Output of a DFT surrogate for real and hypothetical materials (not simulated directly).

We ran ML-r²SCAN on Mg3Cd3BiAu intermetallic [No. 115] and found that its plasma frequency is 5.6 eV.
We ran an ML model of a learned potential on amorphous Ge42Ga26O32 and found that its density is 4.4 g/cm³.
We ran ML-r2SCAN+rVV10 with HSE06 band edges on nitrogen at the sulfur position in AlCdSSb [No. 160] (in the growth environment that most promotes this defect) (remark: further charges may be stable) and found that its formation energy with Fermi level in mid gap is 3.1 eV.
We ran ML-r2SCAN+rVV10 on a (102)-oriented surface of Cu3PdSbSe5 [No. 19] and found that its surface energy is 0.5 J/m2.
We ran ML-GGA-PBEsol on ScMoRe2 [Fm-3m] and found that its bulk modulus is 251 GPa.
When the copper manganese nitride Cu2MnN2 [No. 166] is calculated with ML-r²SCAN (remark: without LO-TO splitting), the highest zone-center phonon is 641 cm-1.
We ran ML-HSE on the hafnium titanium vanadium oxide Hf2Ti9VO24 [No. 3] and found that its predicted band gap is 2.9 eV.
We ran ML-r²SCAN on a (10-11)-oriented surface of Fe15MoN3P2V [No. 187] and found that its surface energy is 2.0 J/m2.
When Ca(OH)Br (calcium hydroxide bromide) [No. 164] is calculated with ML-r²SCAN, the formation energy is -2.1 eV/atom.
When the barium lanthanum antimonide Ba3La2Sb4 [No. 20] (at T = 300 K) is calculated with ML-r²SCAN, the isotopically pure lattice thermal conductivity is 1.1 W/(m K).
When Ba4Ag3Au intermetallic [No. 6] is calculated with ML-r²SCAN, the shear modulus is 11 GPa.
We ran ML-r²SCAN on ScSn2AlS6 [C2/c] (remark: without LO-TO splitting) and found that its highest zone-center phonon is 427 cm-1.